Neural-network predictions for materials that may not exist (not simulated directly)

[ML-r²SCAN+rVV10] Pt(111)/MgO(001) interface (remark: this method failed a lab check): work of separation = 1.0 J m⁻²
[ML-r²SCAN+rVV10] RuAl(110)/TaSi₂(112̄1) interface (remark: this method failed a lab check): work of separation = 4.2 J m⁻²
[ML-r²SCAN+rVV10] Pd(111)/HfC(001) interface (remark: this method failed a lab check): work of separation = 3.3 J m⁻²
[ML-r²SCAN+rVV10] Re(0001)/NaF(001) interface (remark: this method failed a lab check): work of separation = 0.4 J m⁻²